Surrogate-model predictions

Task: estimate the estimated hybrid DFT (HSE06) result for the In_Hf–Va_Hf complex in monoclinic HfO₂ (remark: shallow levels aren't counted).
Answer: (0/-) acceptor level above the valence band 1.14 eV

Q: What does ML-predicted hybrid DFT (HSE06) give for the Mg_Si–Sn_C complex in 4H-SiC (remark: shallow levels aren't counted)?
A: The (2+/+) double donor level above the valence band is 0.38 eV.